Surrogate-model predictions for materials that may not exist (not calculations).

We ran ML-HSE06 + SOC on In0.125Al0.25Ga0.625P0.125Sb0.875/In0.625Al0.375As0.5Sb0.5 on AlAs0.125Sb0.875(001) (remark: this method failed a lab check) and found that its VBO (In0.125Al0.25Ga0.625P0.125Sb0.875 relative to In0.625Al0.375As0.5Sb0.5) is 0.22 eV.

When the GaSb0.6875As0.3125/AlAs heterojunction on a (110) GaAs substrate is calculated with ML-HSE06 + SOC (remark: this method failed a lab check), the VBO (GaAs0.3125Sb0.6875 relative to AlAs) is 1.50 eV.

When the Ga0.375In0.625As/ZnTe heterojunction on a (001) InP substrate is calculated with ML-HSE06 + SOC (remark: this method failed a lab check), the VBO (In0.625Ga0.375As relative to ZnTe) is -0.07 eV.

We ran ML-HSE06 + SOC on the In0.4375Al0.5625As0.6875Sb0.3125/In0.3125Ga0.6875As0.9375P0.0625 heterojunction on a (110) InAs substrate (remark: this method failed a lab check) and found that its VBO (In0.4375Al0.5625As0.6875Sb0.3125 relative to In0.3125Ga0.6875As0.9375P0.0625) is -0.12 eV.

We ran ML-HSE06 + SOC on Al0.6875Ga0.3125As0.875P0.125/GaP0.6875Sb0.3125 on GaAs(110) (remark: this method failed a lab check) and found that its VBO (Al0.6875Ga0.3125As0.875P0.125 relative to GaP0.6875Sb0.3125) is -0.61 eV.

We ran ML-HSE06 + SOC on In0.125Ga0.875P0.75Sb0.25/Al0.375Ga0.625As on GaAs(001) (remark: this method failed a lab check) and found that its VBO (In0.125Ga0.875P0.75Sb0.25 relative to Al0.375Ga0.625As) is 0.29 eV.

When the Zn0.5Hg0.5Se/Al0.125In0.875P heterojunction on a (001) GaAs substrate is calculated with ML-HSE06 + SOC (remark: this method failed a lab check), the VBO (Hg0.5Zn0.5Se relative to In0.875Al0.125P) is 0.08 eV.

We ran ML-HSE06 + SOC on the Cd0.5Zn0.5Se/Ga0.875In0.125As heterojunction on a (001) InP substrate (remark: this method failed a lab check) and found that its VBO (Zn0.5Cd0.5Se relative to In0.125Ga0.875As) is -0.95 eV.

We ran ML-HSE06 + SOC on the Al0.3125In0.6875As/In0.1875Al0.8125As0.1875P0.8125 heterojunction on a (110) Ge substrate (remark: this method failed a lab check) and found that its VBO (In0.6875Al0.3125As relative to In0.1875Al0.8125As0.1875P0.8125) is 0.91 eV.

We ran ML-HSE06 + SOC on the Zn0.6875Mg0.3125O/Ga0.375Al0.625N heterojunction on a (0001) ZnO substrate (remark: this method failed a lab check) and found that its VBO (Mg0.3125Zn0.6875O relative to Al0.625Ga0.375N) is 0.08 eV.

When the In0.0625Ga0.9375As0.6875Sb0.3125/In0.125Ga0.875As0.6875Sb0.3125 heterojunction on a (110) InP substrate is calculated with ML-HSE06 + SOC (remark: this method failed a lab check), the VBO (In0.0625Ga0.9375As0.6875Sb0.3125 relative to In0.125Ga0.875As0.6875Sb0.3125) is 0.01 eV.

When the AlP0.1875As0.8125/Si heterojunction on a (001) AlP substrate is calculated with ML-HSE06 + SOC (remark: this method failed a lab check), the VBO (AlAs0.8125P0.1875 relative to Si) is -0.25 eV.

When the Ga0.6875In0.3125As/Al0.875In0.125As heterojunction on a (001) Si substrate is calculated with ML-HSE06 + SOC (remark: this method failed a lab check), the VBO (In0.3125Ga0.6875As relative to In0.125Al0.875As) is 0.56 eV.

We ran ML-HSE06 + SOC on In0.1875Al0.8125Sb/In0.5Ga0.5As0.3125Sb0.6875 on Hg0.3125Zn0.6875Se(110) (remark: this method failed a lab check) and found that its VBO (In0.1875Al0.8125Sb relative to In0.5Ga0.5As0.3125Sb0.6875) is -0.18 eV.

When the Ga0.875Al0.125Sb/Al0.3125In0.6875As heterojunction on a (001) GaSb substrate is calculated with ML-HSE06 + SOC (remark: this method failed a lab check), the VBO (Al0.125Ga0.875Sb relative to In0.6875Al0.3125As) is 0.58 eV.

When the Al0.125In0.875P/In0.25Al0.625Ga0.125As0.375Sb0.625 heterojunction on a (001) InP substrate is calculated with ML-HSE06 + SOC (remark: this method failed a lab check), the VBO (In0.875Al0.125P relative to In0.25Al0.625Ga0.125As0.375Sb0.625) is -0.86 eV.